{"formula": "NaLi3MnNb2Te6", "sg": "P21/c", "case": "Mn vacancy", "xc": "ML-DFT-HSE06", "remark": "further charges may be stable", "transition level above valence band (0/-1) [eV]": 0.2}
{"formula": "Hf", "sg": "P6/mmm", "case": "dilute Mn solute", "xc": "ML-DFT-r2SCAN", "heat of solution from its element [eV]": 0.5}
{"formula": "In32P31F", "sg": "P-43m", "case": "T = 300 K", "xc": "ML-DFT-r2SCAN", "isotopically pure lattice thermal conductivity [W/(m K)]": 18}
{"formula": "YIr2/CdTe(001)", "xc": "ML-DFT-r2SCAN", "interface energy [J/m²]": 0.5}
{"formula": "Ca4AuN2(001) slab", "sg": "Cmcm", "xc": "ML-DFT-r2SCAN", "surface energy [J/m²]": 0.7}
{"formula": "Ca11Sc14O32", "sg": "C2", "case": "interstitial O, in the growth that favours it most", "xc": "ML-r2SCAN with HSE06 band edges", "remark": "further charges may be stable", "formation energy with Fermi level in mid gap [eV]": 0.9}
{"formula": "HfMgSe2O3F8", "sg": "P-1", "case": "C on O's site, in the growth that favours it most", "xc": "ML-r2SCAN+rVV10 with HSE06 band edges", "remark": "further charges may be stable", "formation energy with Fermi level in mid gap [eV]": 5.6}
{"formula": "Cs2Sn2S3", "sg": "Amm2", "xc": "ML-r2SCAN+rVV10", "electron effective mass [electron masses]": 0.7}
{"formula": "amorphous As8Si6S86", "xc": "ML-r2SCAN+D3", "remark": "a learned potential made the glass", "formation energy [eV/atom]": -0.1}
{"formula": "Cr16Co4Ir3Pt8Rh", "sg": "Cmmm", "xc": "ML-DFT-r2SCAN", "plasma frequency [eV]": 3.1}
{"formula": "CsPdF3", "sg": "Pm-3m", "case": "F-on-Cs antisite", "xc": "ML-r2SCAN+rVV10 with HSE06 band edges", "remark": "further charges may be stable", "transition level above valence band (+1/0) [eV]": 0.5}
{"formula": "amorphous Si51Sc26Mg23 oxide", "xc": "ML-DFT-HSE06", "remark": "a learned potential made the glass", "predicted gap with tail states [eV]": 5.6}
{"formula": "HBa4BiW2O12", "sg": "P4/mmm", "xc": "ML-r2SCAN+U", "remark": "without LO-TO splitting", "highest zone-center phonon [cm⁻¹]": 2037}
{"formula": "Ru2Si/ZnSe(110)", "xc": "ML-DFT-r2SCAN", "interface energy [J/m²]": 1.4}
{"formula": "Pb(111)/orthorhombic perovskite-structured YAlO3(100)", "xc": "ML-r2SCAN+rVV10", "remark": "this method failed a lab check", "work of separation [J/m²]": 0.6}
{"formula": "In0.8125Ga0.1875As0.0625P0.9375/In0.25Al0.5625Ga0.1875As on In0.25Ga0.75As(001)", "xc": "ML-HSE06 + spin-orbit coupling", "remark": "this method failed a lab check", "electron barrier from the first layer into the second [eV]": 0.4}